Crystal; Space group; Case; Method; Ionization potential (IP) [eV]
YScTe₂Se₂(-1 1 1); #2; -; ML-DFT (r2SCAN); 5.38
Rb₂RuO₄(4 1 0); #62; -; ML-DFT (r2SCAN); 3.96
NiBiSi2O6; C2/c; (11-1) surface; ML-DFT (r2SCAN); 5.02
SrYTePbF₇(1 1 0); #7; -; ML-DFT (r2SCAN); 5.78
Ga₂AsTe(0001); #164; -; ML-r²SCAN+rVV10; 4.97
CaAu₂GeSe₂S₂(1 0 -1); #5; -; ML-DFT (r2SCAN); 5.99
C₂H₆AlCl₃Se(0 1 1); #57; -; ML-r²SCAN+rVV10; 6.88
Li2MgHgP2; I-42d; (301) surface; ML-r²SCAN+rVV10; 4.38
Rb₂Ac₂Ti₄N₂O₁₇(0 0 1); #139; -; ML-r²SCAN+U+rVV10; 4.54
NaBaMgZrN₃(1 1 0); #12; -; ML-DFT (r2SCAN); 2.42
FeH₁₈C₂₁SN₇O₄(-1 1 1); #1; -; ML-r²SCAN+rVV10; 5.49
SrAg₂GeS₄(1 0 0); #121; -; ML-r²SCAN+rVV10; 5.46
Se₂CuO₂Br(10-14); #166; -; ML-DFT (r2SCAN); 5.55
LuScO₃(11-20); #185; -; ML-r²SCAN+rVV10; 5.88
WCr₂Si₆(2 0 1); #21; -; ML-DFT (r2SCAN); 4.56
KTlCl4; Pnma; (111) surface; ML-r²SCAN+rVV10; 7.71